Surrogate-model predictions

R3m GeTe(11-20) on P-3m1 Mg3Nb6O11(01-12) by ML-r²SCAN+rVV10 -> W_sep 1.41 J m-2